film of PdW on a-HfO2 / ML-r2SCAN meta-GGA (remark: a learned potential made the glass) / unrelaxed work of adhesion: 1.56 J/m2
InGaP (In content 43.75%)/SiGe (Ge content 31.25%) heterojunction (substrate: AlP0.6875Sb0.3125(001)) / ML-HSE06 with spin–orbit coupling (remark: this method failed a lab check) / valence-band offset (In0.4375Ga0.5625P minus Si0.6875Ge0.3125): -0.48 eV
AgPt2Te6 (P-31m, trigonal) / ML-r2SCAN+D4 / shear modulus G: 24.1 GPa
CsTm2Cu3Se5 (Cmcm) / ML-HSE06 hybrid DFT (remark: 4f levels left out) / predicted energy gap: 2.11 eV
Nd3UO6F3 (P63/m) / ML-r2SCAN meta-GGA / hole effective mass: 2.13 m_0
Nd2GaSb2RhO11 (C2/m) / ML-r2SCAN meta-GGA / total (electronic + ionic) dielectric constant: 13.9
Ti3Tl4ZnAg4Te12 (P2/m, monoclinic) / ML-r2SCAN meta-GGA / E_form: -0.44 eV atom⁻¹
RhSbS3 (Pnma, orthorhombic), point defect In_Sb, in the growth that favours it most / ML-r2SCAN with HSE06 band edges (remark: further charges may be stable) / ΔHf (EF = E_VBM + Eg/2): 0.77 eV
amorphous Hf72Fe28 oxynitride with 17% N / ML-r2SCAN+rVV10 (remark: a learned potential made the glass) / volumetric mass density: 8.80 g/cm^3
LiGaSe2 (I-42d), interstitial Se, in the growth that favours it most / ML-r2SCAN with HSE06 band edges (remark: further charges may be stable) / ΔHf (EF = E_VBM + Eg/2): 1.59 eV
Zn2(ScH3)2Te (P-3m1) / ML-vdW-DF3-opt2 / E_form: -0.42 eV atom⁻¹
PbGe2S4 (I422) / ML-HSE06 with spin-orbit coupling where it matters, over all directions / electron effective mass: 0.50 m_0
Rb3Mg2Cl7 (Ccce, orthorhombic), (010) face, from the bulk band edges / ML-r2SCAN+rVV10 / E_vac − E_VBM: 6.28 eV
Zr4CSN2 (Fdd2) / ML-r2SCAN meta-GGA / intraband plasma frequency: 3.55 eV
KPd2Nb2O8 (P42/m), (120) surface / ML-RPBE / adsorption energy of atomic chlorine at the GGA-RPBE level: -0.32 eV
SrEr2Se4 (Pnma, orthorhombic), temperature: 300 / ML-r2SCAN+rVV10 / average lattice thermal conductivity κL at 300 K without isotope scattering (Boltzmann transport equation, r2SCAN): 2.10 W m-1 K-1